A fitted model's guesses for known or invented materials.

## ThHfSc2C4 in R3m, (11-20) surface
an ML model of the study of adsorption in HSE06+D4 (starting from r²SCAN's structures) results
adsorption energy of N by HSE06+D4: -2.37 eV

## Al2H3Se3Zr(211) slab in I-43m
an ML model of the study of adsorption in HSE06 (starting from r²SCAN+rVV10's structures) results
adsorption energy of HCOO by HSE06: -2.26 eV

## Pr3Nb2Ru15Pt6 in P4mm, (100) surface
an ML model of the study of adsorption in HSE06+D4 (starting from r²SCAN's structures) results
adsorption energy of O by HSE06+D4: -1.43 eV

## GePt2(112) slab in I4/mmm
ML-RPBE results
adsorption energy of H by RPBE: -0.33 eV

## MnNiSe(11-21) slab in P-62m
an ML model of the study of adsorption in HSE06+D4 (starting from r²SCAN's structures) results
adsorption energy of H by HSE06+D4: -0.63 eV

## C5Hf5Zr(11-1) slab in Cm
an ML model of the study of adsorption in HSE06 (starting from r²SCAN+rVV10's structures) results
adsorption energy of O by HSE06: -2.52 eV

## In8S35Tb8Te5Zr8(010) slab in Pmn21
an ML model of the study of adsorption in HSE06+D4 (starting from r²SCAN+rVV10's structures) results
adsorption energy of O by HSE06+D4: 1.34 eV

## Fe4NiRh3(001) slab in I4/mmm
an ML model of the study of adsorption in HSE06 (starting from r²SCAN's structures) results
adsorption energy of Cl by HSE06: -1.54 eV

## BaMgSi(001) slab in P4/nmm
ML-r²SCAN results
adsorption energy of OH by r2SCAN: -1.12 eV

## Fe3Ti2Zr(111) slab in P4/mmm
ML-RPBE results
adsorption energy of N by RPBE: -2.07 eV

## scandium monocarbide (ScC) in Fm-3m, (100) surface
an ML model of the study of adsorption in HSE06 (starting from r²SCAN's structures) results
adsorption energy of H by HSE06: -1.53 eV

## Bi2TiS4 in R-3m, (0001) surface
ML-RPBE results
adsorption energy of OOH by RPBE: 4.47 eV

## C2SrV(10-14) slab in R-3m
ML-RPBE results
adsorption energy of H by RPBE: -0.76 eV

## CoGa in Pnma, (001) surface
ML-r²SCAN results
adsorption energy of S by r2SCAN: -1.52 eV

## BaLa2Se4(100) slab in I-42d
an ML model of the study of adsorption in HSE06 (starting from r²SCAN's structures) results
adsorption energy of O by HSE06: 0.86 eV

## Ti2RuAl in P4/mmm, (001) surface
ML-r²SCAN results
adsorption energy of OH by r2SCAN: -1.99 eV